Formula & Space group & Method & Result \\
\hline
Ba$_{2}$KLa$_{2}$O$_{8}$Tl$_{5}$ & R$\bar{3}$m, No. 166 & ML-r²SCAN & C44 17.6 GPa \\
Nb$_{8}$Sc & I4/mmm, No. 139 & ML-r²SCAN & ν 0.429 \\